Surrogate-model predictions for possibly hypothetical materials.

Ba2YHfAs4 in P2/m by ML-r2SCAN+rVV10 → absorptive part of the interband relative permittivity at 3 eV 4.96
CsK2ICl2 in P2_1/m by ML-HSE06 → predicted minimum direct band gap with spin-orbit coupling 4.92 eV
MgGa11Cu3Se17S2 in C2, temperature: 300 K by ML-r2SCAN → phonon frequency at which cumulative κ_lat reaches 50% of the total 31.7 cm^-1
Zr3Si2 deposited on GaN(0001) by ML-r2SCAN with HSE06 band edges (remark: this method failed a lab check) → p-type barrier height 2.69 eV
AgTaP2O6(P2O7) in P2_12_12_1, S_i center by ML-r2SCAN, against HSE06's band edges → deepest defect level measured from the nearest band edge 1.74 eV
Cu12Fe4S13 in I-43m by ML-r2SCAN+rVV10 → net magnetization 0.041 μB per atom
TiMn5CrGe3Pd in I4/mmm by ML-r2SCAN → Debye temperature (Θ_D) 347 K
Ca2MgAg in P4/mmm by ML-r2SCAN → absorptive part of the interband relative permittivity at 1 eV 6.3